Machine-learned estimates follow: all values approximate what the named method would give, and none is a calculation or measurement. Some random noise has been added.

At the ML-predicted r²SCAN level, the interfacial segregation energy (energy at the preferred interface site, taking the semiconductor interior as zero) for an interface between Gd$_3$Si$_5$ (AlB2 type with ordered vacancies) and SiGe(110) containing the O_i defect (remark: an idealized interface) is about -2.9 eV.
Within ML-predicted r²SCAN, the dopant segregation energy (best interface site relative to the semiconductor interior, negative if the interface is preferred) for the La$_{0.6}$Al$_{0.4}$O$_{1.5}$/Ge(001) heterointerface hosting an interstitial O atom (remark: an idealized interface; a learned potential made the glass) comes to -0.6 eV.
ML-predicted r²SCAN predicts the segregation energy per atom (most stable interface position minus a position inside the semiconductor) for the B_Ge substitutional defect at the buried interface of Ca$_5$Si$_3$ (relaxed from COD 1525743)-covered Ge(001) (remark: an idealized interface) to be -1.0 eV.
The short answer is that the ML-predicted r²SCAN interface segregation energy for Ru on SiGe(001) with an extra Na atom between lattice sites at the interface (remark: an idealized interface) is -1.40 eV.
Estimated dopant segregation energy (positive if the dopant prefers the semiconductor interior to every interface site) for substitutional B in the interfacial region of TiPdGe/Si(001) (remark: an idealized interface) (ML-predicted r²SCAN): -0.8 eV.
For reference, the ML-predicted r²SCAN interfacial segregation energy for one Zn atom in place of a host Ge atom located at the Ge(111)/Ti$_2$Pd boundary (remark: an idealized interface) is about -0.92 eV.
The segregation energy (best interface site versus semiconductor bulk, negative values favour pile-up) that ML-predicted r²SCAN assigns to Sn substituting for Si at the interface between Ru and Si(111) (remark: an idealized interface) is -0.3 eV.
Our ML-predicted r²SCAN estimate of the solute segregation energy (energy with the dopant at its preferred interface site less that with it in the semiconductor) for the Cr$_3$Ga/Si(110) heterointerface hosting interstitial N (remark: an idealized interface) is -1.7 eV.
